Formula, Space group, System, Theory, Remark, Result
film of tetragonal Ga2AsP(112) [zincblende (110)] on tetragonal BaHfN2(001), -, -, ML-r2SCAN+rVV10 with HSE06 band edges, -, band offset VBM(Ga2AsP) − VBM(BaHfN2) -0.93 eV
Ba2RaSeO6, R-3, -, ML-DFT-r2SCAN, -, estimated bandgap energy 3.28 eV
DyNiSn, Pnma, -, ML-DFT-r2SCAN, -, compression modulus 100 GPa
amorphous Si72Al24Co4 oxynitride with 51% N, -, -, ML-r2SCAN+rVV10, a learned potential made the glass, E_form -1.95 eV per atom
"melt-quenched amorphous SiZrBaON (30.7 at.% Si, 8.7 at.% Zr, 2.1 at.% Ba, 13.4 at.% O and 45 at.% N)", -, -, ML-r2SCAN+rVV10, a learned potential made the glass, E_form -1.62 eV per atom
HgCdS2, P212121, -, ML-r2SCAN+rVV10, -, estimated bandgap energy 0.96 eV
amorphous Al77Si23 oxynitride with 16% N, -, -, ML-DFT-r2SCAN, a learned potential made the glass, static relative permittivity 8.1
InP/GaAs0.25P0.75 on GaP(110), -, -, ML-HSE06 with spin–orbit coupling, this method failed a lab check, band offset CBM(GaAs0.25P0.75) − CBM(InP) 0.71 eV
Mn2Ga2S5, P-3m1, (0001) facet, ML-r2SCAN+rVV10, -, E_vac − E_VBM 4.71 eV
ZrTe2/ML arsenene, -, -, ML-r2SCAN+rVV10 with HSE06 band edges, this method failed a lab check, n-type Schottky barrier height 1.35 eV
ZrTaB2, Amm2, -, ML-DFT-r2SCAN, -, ΔEf -0.78 eV per atom
"W5Si3/Si(100) metal-semiconductor junction, with interfacial O", -, -, ML-r2SCAN with HSE06 band edges, this method failed a lab check, n-type Schottky barrier height 0.60 eV